Estimated by a model fitted to DFT

NbSi2 (10-10) deposited on ZrC (100); ML-estimated r2SCAN+rVV10; interface separation energy 2.6 J m-2
Ba3SiO5 (001) deposited on NdAlO3 (01-12); ML-estimated r2SCAN+rVV10; interface separation energy 2.34 J m-2
Pnma ThS2(011) on F-43m AlAs(110); ML-estimated r2SCAN+rVV10; interface separation energy 1.07 J m-2
I4/mmm TiGa3(112) on Pm-3m LaMg(110); ML-estimated r2SCAN+rVV10; interface separation energy 2.24 J m-2
Nb3Te (100) deposited on WS2 (0001); ML-estimated r2SCAN+rVV10 (remark: this method failed a lab check: work of separation); interface separation energy 1.27 J m-2
Cmcm InI(111) on P-3m1 La2O2S(01-11); ML-estimated r2SCAN+rVV10; interface separation energy 0.39 J m-2
Pd (111) coating on ZrO2-terminated BaZrO3 (001); ML-estimated r2SCAN+rVV10 (remark: this method failed a lab check: a work of adhesion's change between two substrates); work of interfacial separation per unit area 1.39 J m-2
NiAl (110) coating on NaTaO3 (001); ML-estimated r2SCAN+rVV10 (remark: this method failed a lab check: a work of adhesion's change between two substrates); work of interfacial separation per unit area 1.06 J m-2
P-421c Pd4Se(100) on P-3m1 ThCu2P2(10-11); ML-estimated r2SCAN+rVV10 (remark: this method failed a lab check: work of separation); interface separation energy 2.7 J m-2
TmTl (100) deposited on TbZn (100); ML-estimated r2SCAN+rVV10; interface separation energy 3.51 J m-2
Cmcm FeAl6(001) on I-42m V3S(101); ML-estimated r2SCAN+rVV10; interface separation energy 3.14 J m-2
Hf (0001) coating on LaGaO3 (010); ML-estimated r2SCAN+rVV10 (remark: this method failed a lab check: a work of adhesion's change between two substrates); work of interfacial separation per unit area 4.02 J m-2
SrPd5 (10-10) deposited on Ta3B2 (110); ML-estimated r2SCAN+rVV10; interface separation energy 4.71 J m-2
Zn (0001) coating on VN (001); ML-estimated r2SCAN+rVV10 (remark: this method has passed no lab check, and failed one on pairs that react); work of interfacial separation per unit area 1.07 J m-2
Hf5Si3 (0001) deposited on K2O (111); ML-estimated r2SCAN+rVV10 (remark: this method failed a lab check: work of separation); interface separation energy 2.17 J m-2
P4/mbm Nb3Si2(100) on I41/a BaWO4(101); ML-estimated r2SCAN+rVV10 (remark: this method failed a lab check: work of separation); interface separation energy 1.3 J m-2
CoPt (001) deposited on PdGe (011); ML-estimated r2SCAN+rVV10; interface separation energy 2.97 J m-2
Pm-3m ScPd3(100) on Fm-3m Pt(111); ML-estimated r2SCAN+rVV10; interface separation energy 4.49 J m-2
Ca3SiO (110) deposited on CdCl2 (0001); ML-estimated r2SCAN+rVV10; interface separation energy 0.6 J m-2
MoSi2 (101) deposited on TiAl (110); ML-estimated r2SCAN+rVV10; interface separation energy 3.51 J m-2
YB4 (001) deposited on HfSiS (001); ML-estimated r2SCAN+rVV10; interface separation energy 1.51 J m-2
Fm-3m Co2FeAl(111) on I4/mmm VNi3(001); ML-estimated r2SCAN+rVV10; interface separation energy 5.33 J m-2
V2GaC (0001) deposited on Cu2ZnGeSe4 (101); ML-estimated r2SCAN+rVV10 (remark: this method failed a lab check: work of separation); interface separation energy 3.42 J m-2
Sc (0001) coating on corundum-type Al2O3 (11−20); ML-estimated r2SCAN+rVV10 (remark: this method failed a lab check: a work of adhesion's change between two substrates); work of interfacial separation per unit area 2.31 J m-2